Ti2N(111) covered by Pt(001) by ML-r2SCAN+rVV10 (remark: this method failed a lab check) → contact angle 27 degrees
Si3Ag4GeBi2 [#107] by ML-r2SCAN → density 7.96 g/cm³
CdGa4Sb4Se [#160], oxygen-on-antimony substitution, at the allowed chemical potentials that minimize its formation energy by ML-r2SCAN+rVV10 with HSE06 band edges (remark: further charges may be stable) → formation energy with Fermi level at valence band top (charge 0) 2.74 eV
La2Mg11Zr5Fe2 [#38] by ML-r2SCAN → mean interband ε2 from 800 to 2500 nm 47.1